Properties predicted by machine learning for materials that may not exist (not calculations):

SrHf0.25Ti0.75O3/KTa0.25Nb0.75O3 grown on NaTaO3(001) / an ML model of a dielectric-dependent hybrid + SOC (remark: this method failed a lab check) / ΔEc (KTa0.25Nb0.75O3 relative to SrHf0.25Ti0.75O3) -0.7 eV
amorphous B84H12Y4 at 2.103 g/cm³ / ML-r²SCAN+rVV10 (remark: a learned potential made the glass) / Young's modulus 246 GPa
Ta2Ge2N in R-3m / ML-r²SCAN, quasi-harmonic to first order / mean linear thermal expansion coefficient at 300 K from r2SCAN 9 10⁻⁶/K
(015) ReSn2 surface in Immm / ML-RPBE / E_surf 0.8 J m⁻²
Pr24Mg7Nb in P4/mmm / ML-r2SCAN meta-GGA / modulus of rigidity 18 GPa
scandium monosilicide in Cmcm / ML-r2SCAN meta-GGA / plasma frequency 4.0 eV
trigonal PbSb2O6 (10-11) grown on cubic BaTe (100) / ML-r²SCAN+rVV10 with HSE06 band edges / ΔEv (PbSb2O6 relative to BaTe) -1.6 eV
a-As–Sb–Te–Se (5 at.% As, 52 at.% Sb, 8 at.% Te and 35 at.% Se) / ML-r2SCAN meta-GGA (remark: a learned potential made the glass) / zero-frequency dielectric constant 37